Estimated by a model fitted to DFT

| Crystal | Method | Remark | Ideal work of separation [J m⁻²] |
|---|---|---|---|
| P6̄2m Pd₂Si(112̄1) on top of Fm3̄m ScS(100) | ML-predicted r2SCAN+rVV10 | - | 1.65 |
| Fd3̄m Pd₁₃Te₃(100) on top of I4/mmm Ca₄Sb₂O(001) | ML-predicted r2SCAN+rVV10 | this method failed a lab check: work of separation | 1.87 |